Neural-network predictions for possibly hypothetical materials (not calculations):

[ML-DFT (r2SCAN)] CoSi on 3C-SiC(001): interface energy = 2.17 J/m^2
[ML-r2SCAN+rVV10] Pt(001) on B-ended MoB2(0001) (rhombohedral MoB2 structure) (remark: this method failed a lab check): work of separation W_sep = 4.30 J/m^2
[ML-r2SCAN+rVV10] tetragonal Ni3P(110) grown on orthorhombic MgB7(010) (remark: this method failed a lab check): work of separation W_sep = 2.57 J/m^2
[ML-DFT (r2SCAN)] monoclinic N4P2Sr (space group Cc, monoclinic): optical permittivity ε_opt = 4.07
[ML-DFT (r2SCAN)] PbTeF6 (space group R-3): electronic contribution to the dielectric constant from r2SCAN = 2.86
[ML-DD-RSH-CAM] NaMgIn3GaSb5 (space group I-42m), Cr on In's site (remark: further charges may be stable): E(+1/0) - E_VBM = 0.01 eV
[ML-r2SCAN+rVV10] monoclinic arsenic trisulfide (space group P21/c, monoclinic) (remark: without LO-TO splitting): highest Γ-point phonon frequency = 395 cm^-1
[ML-r2SCAN, quasi-harmonic to first order] Sr6Ti23Hg (space group Fm-3m): direction-averaged linear expansion coefficient αL(300 K) computed with the r2SCAN functional = 10.7 ppm/°C